A fitted model's guesses for known or invented materials (not first-principles results):

GaN/Sc<sub>0.9</sub>Si<sub>0.1</sub>O<sub>1.55</sub> interface by ML-r²SCAN with hybrid band edges (remark: a learned potential made the glass; this method failed a lab check) -> conduction band offset (CBO, barrier for electrons) 2.02 eV
4H-SiC/Pr<sub>0.6</sub>Nd<sub>0.4</sub>O<sub>1.09</sub>N<sub>0.27</sub> interface by ML-r²SCAN with hybrid band edges (remark: a learned potential made the glass; this method failed a lab check; 4f levels left out) -> conduction band offset (CBO, barrier for electrons) -0.34 eV
amorphous Si0.7Hf0.3O2 on SiGe by ML-r²SCAN with hybrid band edges (remark: a learned potential made the glass; this method failed a lab check) -> conduction band offset (CBO, barrier for electrons) 3.07 eV
amorphous GeO2 on monolayer MoTe2 by ML-r²SCAN with hybrid band edges (remark: a learned potential made the glass; this method failed a lab check) -> conduction band offset (CBO, barrier for electrons) 0.13 eV
Ge<sub>7</sub>Sn/Al<sub>0.9</sub>Y<sub>0.1</sub>O<sub>0.91</sub>N<sub>0.39</sub> interface by ML-r²SCAN with hybrid band edges (remark: a learned potential made the glass; this method failed a lab check) -> conduction band offset (CBO, barrier for electrons) 2.69 eV
4H-SiC/Sc<sub>0.6</sub>Zr<sub>0.4</sub>O<sub>1.7</sub> interface by ML-r²SCAN with hybrid band edges (remark: a learned potential made the glass; this method failed a lab check) -> conduction band offset (CBO, barrier for electrons) 0.46 eV
AlGaAs<sub>2</sub>/Ti<sub>0.7</sub>Si<sub>0.3</sub>Te<sub>1.22</sub>N<sub>0.52</sub> interface by ML-r²SCAN with hybrid band edges (remark: a learned potential made the glass; this method failed a lab check) -> conduction band offset (CBO, barrier for electrons) 0.60 eV
Ga<sub>2</sub>AsSb/TiO<sub>2</sub> interface by ML-r²SCAN with hybrid band edges (remark: a learned potential made the glass; this method failed a lab check) -> conduction band offset (CBO, barrier for electrons) 0.97 eV
GaN/Sr<sub>0.5</sub>Zn<sub>0.5</sub>O<sub>0.73</sub>N<sub>0.18</sub> interface by ML-r²SCAN with hybrid band edges (remark: a learned potential made the glass; this method failed a lab check) -> conduction band offset (CBO, barrier for electrons) 0.15 eV
GaN/Al<sub>0.6</sub>Zn<sub>0.4</sub>O<sub>0.95</sub>N<sub>0.24</sub> interface by ML-r²SCAN with hybrid band edges (remark: a learned potential made the glass; this method failed a lab check) -> conduction band offset (CBO, barrier for electrons) 1.05 eV
amorphous Be1O0.61N0.26 on GaN by ML-r²SCAN with hybrid band edges (remark: a learned potential made the glass; this method failed a lab check) -> conduction band offset (CBO, barrier for electrons) 2.68 eV
GaN/Hf<sub>3</sub>N<sub>4</sub> interface by ML-r²SCAN with hybrid band edges (remark: a learned potential made the glass; this method failed a lab check) -> conduction band offset (CBO, barrier for electrons) 0.28 eV
InAlAs<sub>2</sub>/Pr<sub>2</sub>Zr<sub>2</sub>O<sub>7</sub> interface by ML-r²SCAN with hybrid band edges (remark: a learned potential made the glass; this method failed a lab check; 4f levels left out) -> conduction band offset (CBO, barrier for electrons) 1.70 eV
GaN/Ga<sub>0.6</sub>Bi<sub>0.4</sub>O<sub>1.5</sub> interface by ML-r²SCAN with hybrid band edges (remark: a learned potential made the glass; this method failed a lab check) -> conduction band offset (CBO, barrier for electrons) 0.69 eV
SiGe<sub>3</sub>/Si<sub>0.7</sub>Zr<sub>0.3</sub>O<sub>1.45</sub>N<sub>0.36</sub> interface by ML-r²SCAN with hybrid band edges (remark: a learned potential made the glass; this method failed a lab check) -> conduction band offset (CBO, barrier for electrons) 2.56 eV
amorphous Ge0.6Mg0.4O1.37N0.15 on Si3Ge by ML-r²SCAN with hybrid band edges (remark: a learned potential made the glass; this method failed a lab check) -> conduction band offset (CBO, barrier for electrons) 0.77 eV
4H-SiC/Si<sub>0.8</sub>Hf<sub>0.2</sub>O<sub>1.45</sub>N<sub>0.36</sub> interface by ML-r²SCAN with hybrid band edges (remark: a learned potential made the glass; this method failed a lab check) -> conduction band offset (CBO, barrier for electrons) 2.14 eV
4H-SiC/N<sub>0.9</sub>Ga<sub>0.1</sub>O<sub>2.4</sub> interface by ML-r²SCAN with hybrid band edges (remark: a learned potential made the glass; this method failed a lab check) -> conduction band offset (CBO, barrier for electrons) 2.02 eV
monolayer WSe<sub>2</sub>/GaYO<sub>3</sub> interface by ML-r²SCAN with hybrid band edges (remark: a learned potential made the glass; this method failed a lab check) -> conduction band offset (CBO, barrier for electrons) 1.29 eV
4H-SiC/Al<sub>0.5</sub>Zr<sub>0.5</sub>O<sub>1.07</sub>N<sub>0.46</sub> interface by ML-r²SCAN with hybrid band edges (remark: a learned potential made the glass; this method failed a lab check) -> conduction band offset (CBO, barrier for electrons) 0.15 eV
monolayer WSe<sub>2</sub>/AlSbO<sub>4</sub> interface by ML-r²SCAN with hybrid band edges (remark: a learned potential made the glass; this method failed a lab check) -> conduction band offset (CBO, barrier for electrons) -0.91 eV
monolayer WSe<sub>2</sub>/Si<sub>0.5</sub>Sn<sub>0.5</sub>O<sub>1.71</sub>N<sub>0.19</sub> interface by ML-r²SCAN with hybrid band edges (remark: a learned potential made the glass; this method failed a lab check) -> conduction band offset (CBO, barrier for electrons) -0.44 eV
amorphous Sc1O1.09N0.27 on 4H-SiC by ML-r²SCAN with hybrid band edges (remark: a learned potential made the glass; this method failed a lab check) -> conduction band offset (CBO, barrier for electrons) 0.17 eV